Machine-learning estimates, not calculations

## monoclinic hafnium dioxide, substitutional copper on the hafnium site next to substitutional carbon on the hafnium site
ML-estimated HSE06 results
remark: shallow levels aren't counted
trap level E$_t$ − E$_v$ (0/-): 1.13 eV

## wurtzite gallium(III) nitride in P6$_3$mc, No. 186, carbon at an interstitial site next to substitutional silicon on the gallium site
ML-estimated HSE06 results
remark: shallow levels aren't counted
trap level E$_t$ − E$_v$ (3+/2+): 0.56 eV

## ordered Hf$_{0.5}$Zr$_{0.5}$O$_2$ in Pc, No. 7, substitutional indium on the hafnium site next to substitutional carbon on the oxygen site, ordered alloy structure
ML-estimated HSE06 results
remark: shallow levels aren't counted
trap level E$_t$ − E$_v$ (3+/+): 3.11 eV

## zinc-blende GaAs in F-43m, Be on Ga's site next to Ti on Ga's site
estimated HSE06 results
remark: shallow levels aren't counted
trap level E$_t$ − E$_v$ (0/-): 0.94 eV

## monoclinic zirconium oxide, sodium at an interstitial site next to substitutional hafnium on the zirconium site
surrogate HSE06 results
remark: shallow levels aren't counted
trap level E$_t$ − E$_v$ (+/-): 5.1 eV

## rock-salt magnesia, substitutional nitrogen on the oxygen site next to substitutional lithium on the magnesium site
ML-predicted HSE06 results
remark: shallow levels aren't counted
trap level E$_t$ − E$_v$ (0/-): 1.74 eV

## corundum (aluminium oxide), substitutional yttrium on the aluminum site next to substitutional iron on the aluminum site
ML-predicted HSE06 results
remark: shallow levels aren't counted
trap level E$_t$ − E$_v$ (2+/+): 0.51 eV

## IGZO (InGaZnO$_4$) in P2/m, No. 10, substitutional yttrium on the zinc site next to substitutional tungsten on the gallium site, ordered alloy structure
ML-estimated HSE06 results
remark: shallow levels aren't counted
trap level E$_t$ − E$_v$ (4+/3+): 1.77 eV

## rhombohedral perovskite lanthanum aluminum oxide, substitutional magnesium on the aluminum site next to substitutional indium on the aluminum site
ML-HSE06 results
remark: shallow levels aren't counted
trap level E$_t$ − E$_v$ (0/-): 0.38 eV

## 2H-aluminum nitride, substitutional molybdenum on the aluminum site next to substitutional lanthanum on the aluminum site
estimated HSE06 results
remark: shallow levels aren't counted
trap level E$_t$ − E$_v$ (0/-): 4.56 eV